A fitted model's guesses for real and hypothetical materials:

ML-r2SCAN with HSE06 band edges run on SiGe(110) with a PdSn overlayer (remark: this method failed a lab check) finished: Schottky barrier Φ_n = 0.8 eV
ML-r2SCAN with HSE06 band edges run on V3Rh on SiGe(110) (remark: this method failed a lab check) finished: Schottky barrier Φ_n = 0.7 eV
ML-r2SCAN with HSE06 band edges run on InAlAs₂(110) with a NiZn overlayer (remark: this method failed a lab check) finished: Schottky barrier Φ_n = 0.5 eV
ML-r2SCAN with HSE06 band edges run on N-terminated diamond(100) with a LuSi overlayer (remark: this method failed a lab check) finished: Schottky barrier Φ_n = 3.5 eV
ML-r2SCAN with HSE06 band edges run on LaRu2 on InGaP2(001) (remark: this method failed a lab check) finished: Schottky barrier Φ_n = 0.6 eV
ML-r2SCAN with HSE06 band edges run on VCoSi on Si(001), with segregated Sn (remark: this method failed a lab check) finished: Schottky barrier Φ_n = 0.6 eV
ML-r2SCAN with HSE06 band edges run on Si(111) with a Ti₄P₃ overlayer (remark: this method failed a lab check) finished: Schottky barrier Φ_n = 0.3 eV
ML-r2SCAN with HSE06 band edges run on β-Ga₂O₃(2̄01) with an AuSn overlayer (remark: this method failed a lab check) finished: Schottky barrier Φ_n = 0.6 eV